Estimated by a model fitted to DFT

We ran ML-estimated r²SCAN+rVV10 on BaMoO3 (100) [Pm-3m] deposited on SrHg (100) [Pm-3m] and found that its W_sep is 2.66 J/m².
When P63/mmc Ti2GaC(10-10) on P63/mmc BaNiO3(10-10) is calculated with ML-estimated r²SCAN+rVV10 (remark: this method failed a lab check: work of separation), the W_sep is 1.85 J/m².
When Pt3Ge (211) [I4/mcm] deposited on MnIr (112) [P4/mmm] is calculated with ML-estimated r²SCAN+rVV10, the W_sep is 3.99 J/m².
When Ni3P (100) [I-4] deposited on ZnSe2 (100) [Pa-3] is calculated with ML-estimated r²SCAN+rVV10 (remark: this method failed a lab check: work of separation), the W_sep is 1.67 J/m².
When TaRu (110) [P4/mmm] deposited on Ni2In3 (01-11) [P-3m1] is calculated with ML-estimated r²SCAN+rVV10, the W_sep is 3.01 J/m².
We ran ML-estimated r²SCAN+rVV10 on Os (0001) [P63/mmc] deposited on Ta2GaC (0001) [P63/mmc] and found that its W_sep is 6.14 J/m².
We ran ML-estimated r²SCAN+rVV10 on Nb3Sn (100) [Pm-3n] deposited on CrB4 (101) [Pnnm] and found that its W_sep is 4.07 J/m².
We ran ML-estimated r²SCAN+rVV10 on the Mg-ended KMgF3 (001)–Ir (001) interface (remark: this method failed a lab check: a work of adhesion's change between two substrates) and found that its W_sep is 0.62 J/m².
We ran ML-estimated r²SCAN+rVV10 on PtF4 (010) [Fdd2] deposited on GaN (10-10) [P63mc] and found that its W_sep is 1.43 J/m².
When Co2Si (001) [Pnma] deposited on Ta2Si (101) [I4/mcm] is calculated with ML-estimated r²SCAN+rVV10, the W_sep is 4.6 J/m².
When Ti2AlN (0001) [P63/mmc] deposited on YAlO3 (001) [Pnma] is calculated with ML-estimated r²SCAN+rVV10 (remark: this method failed a lab check: work of separation), the W_sep is 2.35 J/m².
We ran ML-estimated r²SCAN+rVV10 on ZrPtGe (001) [Pnma] deposited on BiO2 (111) [C2/c] (remark: this method failed a lab check: work of separation) and found that its W_sep is 4.36 J/m².
We ran ML-estimated r²SCAN+rVV10 on LaCd (110) [Pm-3m] deposited on In (110) [I4/mmm] and found that its W_sep is 1.74 J/m².
When BaAg2 (112) [Imma] deposited on ZnTe (110) [F-43m] is calculated with ML-estimated r²SCAN+rVV10 (remark: this method failed a lab check: work of separation), the W_sep is 0.9 J/m².
We ran ML-estimated r²SCAN+rVV10 on CsPbF3 (100) [Pm-3m] deposited on Ba2PCl (10-14) [R-3m] and found that its W_sep is 1.02 J/m².
We ran ML-estimated r²SCAN+rVV10 on Fe3Al2Si4 (021) [Cmcm] deposited on NdCd (110) [Pm-3m] and found that its W_sep is 2.64 J/m².
We ran ML-estimated r²SCAN+rVV10 on RuO2 (100) [P42/mnm] deposited on LaRh (010) [Cmcm] and found that its W_sep is 2.64 J/m².
We ran ML-estimated r²SCAN+rVV10 on Nb2AlC (0001) [P63/mmc] deposited on MoSi2 (110) [I4/mmm] and found that its W_sep is 5.12 J/m².
When Y2BiO2 (101) [I4/mmm] deposited on Pd2Ge (11-21) [P-62m] is calculated with ML-estimated r²SCAN+rVV10, the W_sep is 1.41 J/m².
When TmAu (110) [Pm-3m] deposited on CoAl (110) [Pm-3m] is calculated with ML-estimated r²SCAN+rVV10, the W_sep is 3.03 J/m².
When Mg (0001) [P63/mmc] deposited on TbHg (111) [Pm-3m] is calculated with ML-estimated r²SCAN+rVV10, the W_sep is 1.57 J/m².
When FePd (001) [P4/mmm] deposited on Bi2Se3O10 (110) [C2/c] is calculated with ML-estimated r²SCAN+rVV10 (remark: this method failed a lab check: work of separation), the W_sep is 3.04 J/m².
When VP (10-10) [P63/mmc] deposited on Ba2ZrS4 (001) [I4/mmm] is calculated with ML-estimated r²SCAN+rVV10 (remark: this method failed a lab check: work of separation), the W_sep is 0.54 J/m².
We ran ML-estimated r²SCAN+rVV10 on VN (100) [Fm-3m] deposited on PbTiO3 (100) [P4mm] (remark: this method failed a lab check: work of separation) and found that its W_sep is 2.46 J/m².